Estimated by a model fitted to DFT

compound; theory; remark; interface separation energy [J m⁻²]
orthorhombic Ni2Ge (100) grown on rhombohedral NdAlO3 (01-12); ML-estimated r2SCAN+rVV10; this method failed a lab check: work of separation; 1.5